Surrogate-model predictions

β-Ga₂O₃ (space group No. 12), Ga self-interstitial paired with Sc incorporated on the Ga sublattice
functional: ML-estimated HSE06 hybrid DFT
remark: shallow levels aren't counted
transition level (+3/+1) below Ec: 0.54 eV

monoclinic HfO₂, W incorporated on the Hf sublattice paired with Nb incorporated on the Hf sublattice
functional: ML-HSE06 hybrid DFT
remark: shallow levels aren't counted
double acceptor level (-1/-2) below Ec: 0.59 eV

Si₂N₂O (space group No. 36), O antisite on the N site paired with Ba incorporated on the Si sublattice
functional: estimated HSE06 hybrid DFT
remark: shallow levels aren't counted
donor level (+1/0) below Ec: 5.29 eV

α-Al2O3 (space group R-3c), Ca on Al's site next to F on O's site
functional: surrogate HSE06 hybrid DFT
remark: shallow levels aren't counted
transition level (0/-2) below Ec: 0.38 eV

CdTe, missing Te atom paired with N incorporated on the Te sublattice
functional: ML-HSE06 hybrid DFT
remark: shallow levels aren't counted
transition level (+1/-1) below Ec: 0.18 eV

2H-MoS2 (space group P63/mmc), Cl on S's site next to interstitial N
functional: surrogate HSE06 hybrid DFT
remark: shallow levels aren't counted
donor level (+1/0) below Ec: 1.26 eV

ZnGaInO₄ (space group No. 10), Hf incorporated on the Ga sublattice paired with Ca incorporated on the Ga sublattice, an ordered alloy
functional: surrogate HSE06 hybrid DFT
remark: shallow levels aren't counted
donor level (+1/0) below Ec: 2.72 eV

ordered Hf₀.₅Zr₀.₅O₂ (space group No. 7), missing O atom paired with I incorporated on the O sublattice, an ordered alloy
functional: estimated HSE06 hybrid DFT
remark: shallow levels aren't counted
triple donor level (+3/+2) below Ec: 1.73 eV

bixbyite In2O3 (space group Ia-3), O on In's site next to a vacancy of In
functional: ML-HSE06 hybrid DFT
remark: shallow levels aren't counted
double donor level (+2/+1) below Ec: 1.73 eV

ceria (CeO₂), N incorporated on the O sublattice paired with Cl incorporated on the O sublattice
functional: ML-HSE06 hybrid DFT
remark: shallow levels aren't counted
transition level (+8/+6) below Ec: 3.07 eV

h-BN (space group P63/mmc), C on B's site next to Mg on B's site
functional: surrogate HSE06 hybrid DFT
remark: shallow levels aren't counted
donor level (+1/0) below Ec: 4.52 eV

A-type La₂O₃, Sn incorporated on the La sublattice paired with Be incorporated on the La sublattice
functional: ML-HSE06 hybrid DFT
remark: shallow levels aren't counted
transition level (0/-2) below Ec: 1.61 eV

GaN, Sn incorporated on the Ga sublattice paired with K incorporated on the Ga sublattice
functional: surrogate HSE06 hybrid DFT
remark: shallow levels aren't counted
acceptor level (0/-1) below Ec: 2.18 eV

CuAu-I ordered In₀.₅Ga₀.₅As, Mn incorporated on the In sublattice paired with an In antisite on the As site, an ordered alloy
functional: ML-predicted HSE06 hybrid DFT
remark: shallow levels aren't counted
acceptor level (0/-1) below Ec: 0.13 eV

alpha-quartz SiO₂ (space group No. 154), P incorporated on the O sublattice paired with Be incorporated on the Si sublattice
functional: surrogate HSE06 hybrid DFT
remark: shallow levels aren't counted
double acceptor level (-1/-2) below Ec: 2.15 eV

diamond (C), H interstitial paired with substitutional P
functional: ML-HSE06 hybrid DFT
remark: shallow levels aren't counted
double donor level (+2/+1) below Ec: 4.77 eV